amorphous 39.9Al2O3-53.1SiO2-7ZrO2 (mol%)
functional: ML-r²SCAN+rVV10
remark: a learned potential made the glass
gravimetric density: 2.89 g/cm^3

amorphous 39.9Al2O3-51.7HfO2-8.4SiO2 (mol%)
functional: ML-r²SCAN+rVV10
remark: a learned potential made the glass
gravimetric density: 5.91 g/cm^3

amorphous 80.2TiO2-11.4Al2O3-8.4B2O3 (mol%)
functional: ML-r²SCAN+rVV10
remark: a learned potential made the glass
gravimetric density: 3.55 g/cm^3

amorphous 60.2ZrO2-23.5HfO2-14.3TiO2-2Al2O3 (mol%)
functional: ML-r²SCAN+rVV10
remark: a learned potential made the glass
gravimetric density: 6.19 g/cm^3

amorphous Ge7Te53Se40
functional: ML-r²SCAN+rVV10
remark: a learned potential made the glass
gravimetric density: 5.14 g/cm^3

amorphous Ni63Au23B14
functional: ML-r2SCAN
remark: a learned potential made the glass
gravimetric density: 11.92 g/cm^3

amorphous Ge59Te27Si14
functional: ML-r²SCAN+rVV10
remark: a learned potential made the glass
gravimetric density: 5.04 g/cm^3

amorphous In8Se58Sn34
functional: ML-r²SCAN+rVV10
remark: a learned potential made the glass
gravimetric density: 5.44 g/cm^3

amorphous Al0.55W0.45O1.424N0.5
functional: ML-r²SCAN+rVV10
remark: a learned potential made the glass
gravimetric density: 5.52 g/cm^3

amorphous Fe89B4P7
functional: ML-r2SCAN
remark: a learned potential made the glass
gravimetric density: 7.39 g/cm^3

amorphous 62.6SnO2-9.9Al2O3-19.8SiO2-7.7ZrO2 (mol%)
functional: ML-r²SCAN+rVV10
remark: a learned potential made the glass
gravimetric density: 5.25 g/cm^3

amorphous 96.4SiO2-3.6Ta2O5 (mol%)
functional: ML-r²SCAN+rVV10
remark: a learned potential made the glass
gravimetric density: 2.57 g/cm^3